Estimates for ideal, clean interfaces

With surrogate r2SCAN+rVV10, we obtain for cubic TiW (111) [bcc (111)] grown on wurtzite-stannite Cu2HgSiSe4 (010) (remark: this method failed a lab check: work of separation) a work of separation of 2.84 J m⁻².

With surrogate r2SCAN+rVV10, we obtain for face-centered cubic Pt (111) grown on orthorhombic ZrSi (010) a work of separation of 4.46 J m⁻².

With surrogate r2SCAN+rVV10, we obtain for cubic Cu3Au (100) grown on monoclinic As2Te3 (201) (remark: this method failed a lab check: work of separation) a work of separation of 1.51 J m⁻².

Calculations on P63/mmc Ru(10-11) on R3c LiTaO3(11-20) with surrogate r2SCAN+rVV10 (remark: this method failed a lab check: work of separation) yield a work of separation of 1.79 J m⁻².

Calculations on P42/mnm CrO2(101) on P6/mmm SrPd5(10-10) with surrogate r2SCAN+rVV10 yield a work of separation of 2.26 J m⁻².

With surrogate r2SCAN+rVV10, we obtain for tetragonal Sr3Ti2O7 (001) grown on cubic GaP (110) a work of separation of 0.65 J m⁻².

Calculations on tetragonal InGaP2 (112) [zincblende (110)] grown on C54 RuAl2 (111) with surrogate r2SCAN+rVV10 yield a work of separation of 1.72 J m⁻².

Calculations on antifluorite Na2Te (110) grown on γ-Sr2GeSe4 (010) with surrogate r2SCAN+rVV10 yield a work of separation of 0.44 J m⁻².

With surrogate r2SCAN+rVV10, we obtain for hexagonal Ta2AlC (0001) grown on trigonal Ge2As2Te5 (0001) (remark: this method failed a lab check: work of separation) a work of separation of 2.2 J m⁻².

With surrogate r2SCAN+rVV10, we obtain for hexagonal ZrB2 (10-11) grown on cubic Sr3SnO (110) a work of separation of 1.1 J m⁻².

With surrogate r2SCAN+rVV10, we obtain for t-ZrO2 (001) grown on trigonal CaCd2P2 (0001) a work of separation of 0.91 J m⁻².

Calculations on a Zr (0001)/LaScO3 (001) stack with surrogate r2SCAN+rVV10 (remark: this method failed a lab check: a work of adhesion's change between two substrates) yield a work of separation of 2.14 J m⁻².